ML-r2SCAN with HSE06 band edges predicts that the YPb3/AlGaSb2(110) interface (remark: this method failed a lab check) has a Schottky barrier Φn of 0.40 eV.